Predictions of a model fitted to DFT for real and hypothetical materials (not first-principles results)

When the In0.4375Ga0.5625As0.4375Sb0.5625/GaAsSb (Sb fraction 0.875) heterojunction grown on InAs(110) is calculated with ML-HSE06 + SOC (remark: this method failed a lab check), the band offset VBM(In0.4375Ga0.5625As0.4375Sb0.5625) − VBM(GaAs0.125Sb0.875) is -0.16 eV. We ran ML-r²SCAN+rVV10 on Pnma BaCu2S2(101) on P63/mmc WS2(0001) (remark: this method failed a lab check) and found that its interfacial work of separation is 0.48 J/m². We ran ML-r2SCAN on BaMgF4 in I41/amd, no. 141 (at 300 K) and found that its k_L (no isotope scattering) is 2.28 W/m·K. We ran ML-r²SCAN+rVV10 on TiS2/1L-GaSe and found that its rigid work of separation is 0.25 J/m². When La10Si9Ir5Rh4 in I-42m, no. 121 is calculated with ML-r2SCAN, the Drude plasma energy ħΩ_p is 1.82 eV. When the (001) surface of Ir2Si in Pnma is calculated with ML-r2SCAN, the vacuum work function is 5.02 eV. We ran ML-r²SCAN+rVV10 on amorphous Sb65Se35 (remark: a learned potential made the glass) and found that its ΔE_form is -0.04 eV/atom. When CaV2O6 in P321 is calculated with ML-HSE06, the high-frequency dielectric constant ε_∞ is 4.99.